Machine-learning estimates (not simulated directly):

With ML-r²SCAN, we obtain for an isolated Si solute atom in Hf (space group P6$_3$/mmc, #194) a solution energy referenced to the solute's elemental chemical potential of -0.6 eV.
Calculations on Cr2CSe (space group P63/mmc) with ML-r²SCAN+rVV10 yield a compression modulus of 133 GPa.